A fitted model's guesses for materials that may not exist (not first-principles results):

[ML-r2SCAN meta-GGA] tetragonal SrCaZn2S4O16 (P4bm, no. 100): high-frequency dielectric constant = 2.7
[ML-r2SCAN meta-GGA] rhombohedral Ba4Al6O13 (R32, no. 155): electronic part of the relative permittivity at the r²SCAN level = 2.9
[ML-r2SCAN meta-GGA] Tl2SiGe3O9 (P63/m): high-frequency dielectric constant = 3.8
[ML-r2SCAN and r2SCAN+rVV10] triclinic Sn2Se3S (P1, no. 1): high-frequency dielectric constant = 7.7
[ML-HSE06 hybrid DFT] Mo3SeBr7 (P3m1): high-frequency dielectric constant = 5.0
[ML-HSE06 hybrid DFT] orthorhombic Sr2Ta2O7 (strontium pyrotantalate) (Cmcm, no. 63): high-frequency dielectric constant = 3.9
[ML-r2SCAN meta-GGA] C11H5F4NO (P-1): electronic part of the relative permittivity at the r²SCAN level = 2.9
[ML-r2SCAN meta-GGA] NaCaSnSbO6 (Cc): high-frequency dielectric constant = 3.6
[ML-r2SCAN meta-GGA] FrTl3Sn4S6 (P21): electronic part of the relative permittivity at the r²SCAN level = 7.7
[ML-HSE06 hybrid DFT] tetragonal Ag2ZnSnS4 (silver zinc tin sulfide) (I-4, no. 82): high-frequency dielectric constant = 6.0
[ML-HSE06 hybrid DFT] weberite strontium pyroantimonate: high-frequency dielectric constant = 3.5
[ML-r2SCAN meta-GGA] tetragonal Cs4TlCl6 (P4/mnc, no. 128): electronic part of the relative permittivity at the r²SCAN level = 3.0
[ML-HSE06 hybrid DFT] monoclinic Zn3Ta2O8 (C2/c, no. 15): high-frequency dielectric constant = 3.8
[ML-HSE06 hybrid DFT] orthorhombic Bi2MgS4 (Pnma, no. 62): high-frequency dielectric constant = 8
[ML-r2SCAN meta-GGA] orthorhombic Cd4TeSe3 (Pmm2, no. 25): electronic part of the relative permittivity at the r²SCAN level = 6.9
[ML-HSE06, on the structure from r2SCAN+U] monoclinic Sr2LuMn2FeO9 (P21/c, no. 14): high-frequency dielectric constant = 6.2